Task: estimate the ML-r2SCAN result for RbMgN in #129 (temperature: 300).
Answer: mean lattice thermal conductivity with one isotope of each element at 300 K by the Boltzmann equation in r2SCAN 6.5 W/(m K)